Surrogate-model predictions for real and hypothetical materials

Formula, Symmetry, Case, Functional, Ionization energy [eV]
BaSrGeO4(100) slab, "Pnma, #62", -, ML-r2SCAN+U, 4.37
C6H14N4O6Zn, P-1, (-121) surface, ML-r²SCAN, 6.27
CaBeIrO4 (calcium beryllium iridium oxide), "Pnma, #62", (001) surface, ML-r²SCAN, 4.20
MgGeI4, C2, (100) surface, ML-r2SCAN+D4, 6.14
MgGa4Se7 (magnesium gallium selenide), "Imm2, #44", (010) surface, ML-r²SCAN, 6.04
V4Ba2F6(010) slab, "Cmmm, #65", -, ML-r2SCAN+rVV10, 1.91
Ga6CsO2N5(001) slab, "I-42m, #121", -, ML-r2SCAN+rVV10, 1.29
Ca3Se2S(131) slab, "C2/c, #15", -, ML-r2SCAN+rVV10, 5.00
AgBeInSe3 (silver beryllium indium selenide), "I-42d, #122", (110) surface, ML-r2SCAN+rVV10, 5.90
Y2GeSe4(001) slab, "C2/m, #12", -, ML-r2SCAN+rVV10, 5.50
SnFe3CdAs4P4(011) slab, "P-1, #2", -, ML-r²SCAN, 4.88
BaSbSe2F, Pmn21, (101) surface, ML-r2SCAN+rVV10, 4.91